TmRhSi2 (Cmcm) | ML-r2SCAN | real permittivity ε′ at 633 nm -1.4
tetragonal Ca2Li3Al4Sn (P-4m2) | ML-r2SCAN | real permittivity ε′ at 633 nm 3.6
MnPd4Au (Cmmm) | ML-r2SCAN | real permittivity ε′ at 633 nm -7.3
tetragonal MgV4Ni5 (P4/mmm) | ML-r2SCAN | real permittivity ε′ at 633 nm -0.6
monoclinic Ac6As5P (C2/m) | ML-r2SCAN | real permittivity ε′ at 633 nm 8.4
monoclinic YInCu4 (C2/m) | ML-r2SCAN | real permittivity ε′ at 633 nm -9.0
Cs2NiIr3Sn4 (P-4m2) | ML-r2SCAN | real permittivity ε′ at 633 nm -2.4
Fe5CoNi6 (P6/mmm) | ML-r2SCAN | real permittivity ε′ at 633 nm -4.9
monoclinic Y8Ga2Ge (C2/m) | ML-r2SCAN | real permittivity ε′ at 633 nm -1.1
tetragonal SrPtCuGe2 (I-4m2) | ML-r2SCAN | real permittivity ε′ at 633 nm -1.3
rhombohedral Ca3O8Bi (R3m) | ML-r2SCAN | real permittivity ε′ at 633 nm 2.8
orthorhombic Ir5Ag2P (Pbam) | ML-r2SCAN | real permittivity ε′ at 633 nm -8.1
tetragonal MgZr3TiMn (I422) | ML-r2SCAN | real permittivity ε′ at 633 nm -3.7
orthorhombic ScTaC (Pmmn) | ML-r2SCAN | real permittivity ε′ at 633 nm -1.0
orthorhombic Y4InGa6Cu (F222) | ML-r2SCAN | real permittivity ε′ at 633 nm 1.8
monoclinic Al9As6IrRh2 (C2) | ML-r2SCAN | real permittivity ε′ at 633 nm 8.5
V16CrGa2RuW (R3) | ML-r2SCAN | real permittivity ε′ at 633 nm -4.9
Ba4Hf3TiGa8Au8 (P3m1) | ML-r2SCAN | real permittivity ε′ at 633 nm 1.3
tetragonal InZnSe2 (P-4m2) | ML-r2SCAN | real permittivity ε′ at 633 nm 5.0
monoclinic V6Sc2N (C2/m) | ML-r2SCAN | real permittivity ε′ at 633 nm 1.4
tetragonal CaCo4Sn2 (P4_2/mnm) | ML-r2SCAN | real permittivity ε′ at 633 nm -3.8
hexagonal SrAlSn2Pd (P6_3mc) | ML-r2SCAN | real permittivity ε′ at 633 nm 3.0
tetragonal Nb6NiGa (P4mm) | ML-r2SCAN | real permittivity ε′ at 633 nm -7.6
cubic HfBiCuAs (F-43m) | ML-r2SCAN | real permittivity ε′ at 633 nm 3.4
hexagonal Sr2Pd2OS (P-6m2) | ML-r2SCAN+rVV10 | real permittivity ε′ at 633 nm 7.0
monoclinic La2Ag2Cu3 (C2/m) | ML-r2SCAN | real permittivity ε′ at 633 nm -7.3
trigonal Zr3AsTe8 (P3m1) | ML-r2SCAN+rVV10 | real permittivity ε′ at 633 nm 6.6
monoclinic V2Pd4Cu3 (C2/m) | ML-r2SCAN | real permittivity ε′ at 633 nm -0.7
rhombohedral Ca2Rh3As2 (R-3m) | ML-r2SCAN | real permittivity ε′ at 633 nm -2.2
tetragonal GdTm2Te2P (P4/mmm) | ML-r2SCAN+rVV10 | real permittivity ε′ at 633 nm 2.9
monoclinic W23OsRh48 (Pm) | ML-r2SCAN | real permittivity ε′ at 633 nm 7.3
monoclinic In7Sn4Bi (C2/m) | ML-r2SCAN | real permittivity ε′ at 633 nm -33.8